Rough figures, taken from calculations and perturbed at random.

The approximate r2SCAN meta-GGA functional places the ΔG_seg at grain boundaries for Nb in Rh at 650 K at -0.37 eV.
Approximate r2SCAN meta-GGA predicts the ΔG_seg at grain boundaries for the Tc impurity in Ni at T = 650 K to be 0.1 eV.
This section concerns the Hf impurity in W at T = 900 K, whose ΔG_seg at grain boundaries in approximate r2SCAN meta-GGA is about -0.71 eV.
Based on approximate r2SCAN meta-GGA, the ΔG_seg at grain boundaries for the Ca impurity in Pt at T = 850 K is estimated at -0.63 eV.
For a system consisting of the Zn impurity in W at T = 750 K, the approximate r2SCAN meta-GGA ΔG_seg at grain boundaries is -0.86 eV.
According to approximate r2SCAN meta-GGA, the ΔG_seg at grain boundaries for Bi in Co at 850 K equals about -1.3 eV.
